Surrogate-model predictions

estimated r2SCAN+rVV10 run on R-3m LiPb(10-11) grown on P4/nmm CaHI(001) (remark: this method failed a lab check: work of separation) finished: work of separation = 0.31 J/m²
estimated r2SCAN+rVV10 run on P6_3/mmc Zr2InN(0001) grown on Pna2_1 CdP2(110) (remark: this method failed a lab check: work of separation) finished: work of separation = 2.66 J/m²
estimated r2SCAN+rVV10 run on Fd-3m Pd13Te3(100) grown on Fm-3m KCl(100) (remark: this method failed a lab check: work of separation) finished: work of separation = 0.49 J/m²
estimated r2SCAN+rVV10 run on Pm-3m ScRh3(100) grown on P-4m2 InGaP2(112) [zincblende (110)] (remark: this method failed a lab check: work of separation) finished: work of separation = 3.66 J/m²
estimated r2SCAN+rVV10 run on I-42d ZnSnAs2(110) grown on F-43m ZnSe(110) finished: work of separation = 1.23 J/m²
estimated r2SCAN+rVV10 run on I-42m Cu2CdSnTe4(001) grown on R-3m LiCoO2(10-14) finished: work of separation = 0.46 J/m²
estimated r2SCAN+rVV10 run on Pm-3m MgPd(100) grown on Fd-3m ZnAl2O4(110) (remark: this method failed a lab check: work of separation) finished: work of separation = 1.62 J/m²
estimated r2SCAN+rVV10 run on Pnnm NiSb2(101) on I-4 ZnIn2Te4(100) (remark: this method failed a lab check: work of separation) finished: work of separation = 0.6 J/m²
estimated r2SCAN+rVV10 run on P6_3/mmc V2GaC(0001) grown on Fm-3m InTe(111) finished: work of separation = 2.63 J/m²
estimated r2SCAN+rVV10 run on P6/mmm YGa2(11-20) grown on Pm-3m BaZrO3(100) (remark: this method failed a lab check: work of separation) finished: work of separation = 1.44 J/m²
estimated r2SCAN+rVV10 run on P6_3/mmc Hf(0001) grown on P6_3/mmc Pt2Si3(10-10) finished: work of separation = 3.71 J/m²
estimated r2SCAN+rVV10 run on Im-3m Fe(100) grown on F-43m TmNiSb(110) (remark: this method failed a lab check: work of separation) finished: work of separation = 2.87 J/m²